# Predictions of a model fitted to DFT for known or invented materials (not first-principles results)

GaFe4O12 (Im-3)
functional: ML-r²SCAN
resistivity times mean free path: 43.2 ×10⁻¹⁶ Ω m²

Sr4Rh2Ag (Cm)
functional: ML-r²SCAN
resistivity times mean free path: 41.5 ×10⁻¹⁶ Ω m²

Sc3MgC (Pmmm)
functional: ML-r²SCAN
resistivity times mean free path: 30.3 ×10⁻¹⁶ Ω m²

Sr3Ir (Cmcm)
functional: ML-r2SCAN+rVV10
resistivity times mean free path: 29.8 ×10⁻¹⁶ Ω m²

Fe4CoPtSn2 (P-4m2)
functional: ML-r²SCAN
resistivity times mean free path: 12.1 ×10⁻¹⁶ Ω m²

Sn2MoAuS4 (P3)
functional: ML-r2SCAN+rVV10
resistivity times mean free path: 43.0 ×10⁻¹⁶ Ω m²

Ce2Y5Sn6Ir2 (F222)
functional: ML-r²SCAN
resistivity times mean free path: 43.4 ×10⁻¹⁶ Ω m²

La5RuAg2 (Pbam)
functional: ML-r²SCAN
resistivity times mean free path: 24.9 ×10⁻¹⁶ Ω m²